Estimates, from a fitted model

# ML-estimated band gap [eV]; ML-estimated bulk modulus [GPa]; ML-estimated polycrystalline Young's modulus [GPa]; ML-estimated low-frequency dielectric constant
Ba₂ZnSn₂S₇ 2.78 38 46.1 10
Li₃LaP₂Se₈ (P2₁/c, monoclinic) 2.14 31 37.4 11
Cd6Te10In 1.03 30 34.0 14
Cs₁.₈Rb₀.₂Cd₃Te₄ 2.37 19 23.9 11
NdTeO3Cl 3.95 53 63 12
Sr0.017ZrCd0.153Se2 1.02 50 59 25
LiTiAg3Te4 1.36 27 27.1 9
Pb0.9Ge0.1S 0.84 43 57 120
Na2Zn1.96Cd0.04S3 3.48 41 52 10
LiGa₀.₆₂Al₀.₃₈O₂ (Pna2₁, orthorhombic) 6.15 90 131 7.2
LaSbTeSeO 0.56 48 59 49
AgAs₁₀ 0.97 39 53 23
Ca₀.₉₉Sr₀.₀₁CrO₄ 2.76 90 80 7.5
Sr2CuReO6 1.10 130 105 22
Zr₉S₃N₁₀ 2.68 180 236 24
Rb₆H₁₂Cr 3.57 13 18.6 6.3